Machine-learning estimates, not calculations

ML-estimated r²SCAN+rVV10 run on TiN(001) on NbN(110) (rock salt type) (remark: this method has passed no lab check, and failed one on pairs that react) finished: work of separation = 2.59 J/m²